Properties predicted by machine learning for real and hypothetical materials.

[ML-r²SCAN] Rb5ErMo4O16 (space group No. 13): calculated density = 4.36 g cm⁻³
[ML-HSE06] ScNb3O6 (space group P63/mcm): predicted energy gap including spin-orbit interaction = 1.77 eV
[ML-r²SCAN] NbWGa6 (space group No. 123): V/N = 15.5 Å^3/atom
[ML-r2SCAN+rVV10 and r2SCAN] Mn3TeO8 (space group No. 123): Froehlich coupling parameter of the electron polaron = 1.45
[ML-r²SCAN] RhCo47K16 (space group No. 139): DOS(EF) = 0.66 per eV per atom
[ML-r2SCAN+rVV10] H32C31N4O9 (space group No. 1): mdh* = 9.6 m_e
[ML-HSE06] La9SmO15 (space group No. 1) (remark: 4f moments left out): net magnetization = 0.000 μB/atom
[ML-r²SCAN] Ta4FeGa (space group No. 124): lowest plasma frequency ωp = 1.71 eV
[ML-r²SCAN] YZnGa4 (space group No. 191): volume-specific absorption cross-section σ_abs/V of a small sphere in H₂O (700–1350 nm) = 2.30 μm²/μm³
[ML-r²SCAN] Cu5RhAu4 (space group P4/mmm): product of bulk resistivity and mean free path (ρ0λ) along the optimal axis = 9.4 ×10⁻¹⁶ Ω m²
[ML-r2SCAN+rVV10 with HSE06 band edges] bcc Ta (110) contact on hexagonal GaN (11-20) (remark: this method failed a lab check): ΦBp = 2.41 eV
[ML-HSE06 + SOC] interface of InxGa1−xAs (x = 0.5) with In0.0625Al0.75Ga0.1875As0.5P0.5 (substrate: GaAs(110)): predicted Eg(In0.5Ga0.5As) = 0.78 eV